formula; symmetry; theory; result
tetragonal SrBaLa2Ni; P4/mmm, tetragonal; ML-r²SCAN; L* value 80
orthorhombic Sr3Zn2Al3; Cmcm, orthorhombic; ML-r²SCAN; stiffness matrix element C44 26 GPa
rhombohedral MgZn2S3; R3m, rhombohedral; ML-r2SCAN+rVV10; average volume per atom 20 A^3/atom
Ti3Nb2In; P4/mmm; ML-r²SCAN; K 120 GPa